Properties predicted by machine learning for real and hypothetical materials (not simulated directly):

With ML-r²SCAN, we obtain for hexagonal Sr2Ga6In3 (P-62m) a reflectance dip wavelength of 597 nm.
With ML-r2SCAN+rVV10, we obtain for tetragonal Ta3VSe2 (P4mm) a reflectance dip wavelength of 442 nm.
Calculations on tetragonal SrFeAs2 (P4/nmm) with ML-r²SCAN yield a reflectance dip wavelength of 458 nm.
Calculations on tetragonal Ti2MoCo (P4/mmm) with ML-r²SCAN yield a reflectance dip wavelength of 486 nm.